ML estimates for materials that may not exist (not simulated directly)

## SrSc2O4 (space group Fd-3m), Sr on Sc's site, in the growth that favours it most
ML-r2SCAN with HSE06 band edges results
remark: further charges may be stable
defect formation energy at mid-gap: 0.25 eV